Learned estimates of DFT results for real and hypothetical materials

CaAl4Zn2Pd (Pmm2) by ML-r2SCAN -> elastic constant C11 133 GPa
monoclinic AuMg2Sr8 (C2/m) by ML-r2SCAN -> elastic constant C11 28 GPa
TbSeO4 (I4122) by ML-r²SCAN+U and HSE06 -> elastic constant C11 164 GPa
monoclinic Al2Ba8Sb (C2/m) by ML-r2SCAN -> elastic constant C11 25 GPa